Surrogate-model predictions

Within ML-r2SCAN, Y substituting Zn and migrating via a Zn vacancy in charge state -1 in zinc-blende ZnTe is found to have a rate-limiting migration barrier of 1.52 eV.
Migration of interstitial germanium in ZrO2 (space group P42/nmc) (tetragonal, charge +4) was studied in surrogate r2SCAN, where its long-range migration barrier equals 2.46 eV.
Interstitial Sn atoms [+2] in TiO2 (anatase) was studied in estimated r2SCAN, where its migration energy equals 1.24 eV.
Within ML-estimated r2SCAN, diffusing Bi interstitials carrying total charge +1 in SiC (space group P63mc) (4H) is found to have a migration energy of 2.79 eV.
Within ML-predicted r2SCAN, the +3 state of W(i) in HfO2 (monoclinic) is found to have a hopping barrier for long-range diffusion of 2.85 eV.
Vacancy-mediated B_Co (V_Co partner) in CoSi2 (space group Fm-3m) (fluorite-type) was studied in ML-r2SCAN, where its hopping barrier for long-range diffusion equals 2.45 eV.
Within estimated r2SCAN, the Ti interstitial, q = 0 in germanium is found to have a migration barrier of 1.25 eV.
Ni atom at an interstitial site carrying total charge +1 in Si (diamond-cubic) was studied in ML-estimated HSE06, where its migration energy equals 0.22 eV.
Within ML-predicted r2SCAN, Ge on interstitial sites in the +2 charge state in BeO (wurtzite) is found to have a diffusion barrier of 1.3 eV.
Interstitial C diffusion in Al2O3 (space group C2/m) (θ-phase, charge +4) was studied in ML-HSE06, where its migration enthalpy equals 1.6 eV.
Within ML-predicted r2SCAN, Ta on the Ga site paired with a Ga vacancy [-2] in wurtzite GaN is found to have an activation energy for migration of 2.41 eV.
Within surrogate r2SCAN, interstitial N in the +1 charge state in CdTe (space group F-43m) (zinc-blende) is found to have a migration barrier of 0.86 eV.